Estimates from a network trained on simulations (not calculations).

| compound | symmetry | system | functional | remark | result |
|---|---|---|---|---|---|
| BaBrF | Pnma | - | ML-r2SCAN meta-GGA | - | electronic part of the relative permittivity (εel) 3.06 |
| TlPb₄Se₅ | I4/mmm | - | ML-r2SCAN, quasi-harmonic to first order | - | mean linear thermal expansion coefficient at 300 K from r2SCAN 20.3 ppm/°C |
| HgZn₄Te₅ | I4̄m2 | temperature: 300 | ML-r2SCAN meta-GGA | - | average LTC at 300 K excluding isotope scattering, from r2SCAN Boltzmann transport calculations 2.73 W/m·K |
| SrTlGa₃SiSe₈ | P4/nmm | - | ML-r2SCANh | - | estimated band gap 2.71 eV |
| Ca₄Te₃S | P4̄m2 | - | ML-r2SCAN+rVV10 | - | estimated band gap 2.85 eV |
| tetragonal SrO₂ (001)/cubic AlAs (100) heterojunction | - | - | ML-r2SCAN+rVV10 with HSE06 band edges | - | valence band offset Ev(film) − Ev(substrate) -1.38 eV |
| LaHg2 | P6/mmm | - | ML-r2SCAN+rVV10 | - | elastic shear modulus 27.4 GPa |
| Mn3Cr on amorphous Al2O3 | - | - | ML-r2SCAN meta-GGA | a learned potential made the glass | work of separation W_sep without relaxation 2.31 J/m2 |
| K2PbP4O12 | C2/c | K vacancy | ML-HSE06 hybrid DFT | further charges may be stable | E(0/−1) - E_VBM 0.72 eV |
| Si covered by a-Hf₀.₆Ta₀.₄O₂.₂ | - | - | ML-r2SCAN with hybrid band edges | a learned potential made the glass; this method failed a lab check | conduction band offset (CBO, barrier for electrons) 1.02 eV |
| Cs₈PdI₃Cl₃ | Pmmn | - | ML-HSE06 hybrid DFT | - | estimated band gap 1.72 eV |
| Sc₄Cu₆AsW₂Se₁₃ | P1̄ | - | ML-r2SCAN meta-GGA | - | room-temperature resistivity 174 micro-ohm cm |
| CuPtS₂ | P6₃/mmc | - | ML-r2SCAN+rVV10 | - | ΔHf -0.29 eV/atom |
| BaMgSbF | P4/nmm | Li_Mg | ML-HSE06 hybrid DFT | further charges may be stable | E(0/−1) - E_VBM 0.03 eV |
| Zn2TaN3 | Cmc21 | Ti on Ta's site | ML-r2SCAN with HSE06 band edges | further charges may be stable | E(+1/0) - E_VBM 0.36 eV |
| Si₀.₃₅Al₀.₃₃Hf₀.₃₂O₁.₅₄₈N₀.₁₉₁ glass | - | - | ML-r2SCAN meta-GGA | a learned potential made the glass | static relative permittivity εr 10.0 |
| Zr₂Pd₄Cu₃ | C2/m | - | ML-r2SCAN meta-GGA | - | ΔHf -0.50 eV/atom |
| Cu₅Mo₄O₁₂ | P3̄m1 | (0001)-oriented surface | ML-r2SCAN meta-GGA | - | work function Φ 5.34 eV |
| PrNb₂Ag₂C | P4/mmm | (001)-oriented surface | an ML model of the study of adsorption in HSE06 (starting from r2SCAN's structures) | - | HSE06 adsorption energy of OH -1.79 eV |
| CoAl–ZnO (0001̄) interface | - | - | ML-r2SCAN with HSE06 band edges | this method failed a lab check | n-SBH -0.08 eV |
| BaZn₅Cd₃Hg | P4/mmm | - | ML-PBEsol + spin-orbit coupling | - | room-temperature resistivity 23.9 micro-ohm cm |
| AgDyS₂ | R3̄m | - | ML-HSE06 hybrid DFT | - | electronic part of the relative permittivity (εel) 5.85 |
| BaCu₂TiS₄ | I222 | - | ML-HSE06 hybrid DFT | - | estimated band gap 1.47 eV |
| ZnGa₄P₄S | R3m | Ag_Zn, in the growth regime where the defect forms most readily | ML-r2SCAN with HSE06 band edges | further charges may be stable | defect formation enthalpy with the Fermi energy at midgap 0.03 eV |